Estimates, from a fitted model

For each compound: ML-estimated refractive index; ML-estimated Vickers hardness [GPa]; ML-estimated formation enthalpy [eV/atom]; ML-estimated mean atomic volume [Å³ per atom]
K3LiS2O8 (space group P-3m1) = 1.5, 1.5, -2.14, 14.4
Cs6MgCl8 = 1.6, 0.49, -2.30, 36
Nd2FeRuO6 = 2.6, 10, -2.63, 12.0